Machine-learning estimates, not calculations

4H-SiC (P63mc), Sn on C's site next to interstitial C
functional: surrogate HSE06
binding energy (positive if they attract) (Sn_C(0) + C_i(0) → Sn_C–C_i(0)): 0.85 eV

hexagonal La2O3, mobile interstitial Nb, q = +5
functional: estimated r2SCAN
activation energy for migration: 1.76 eV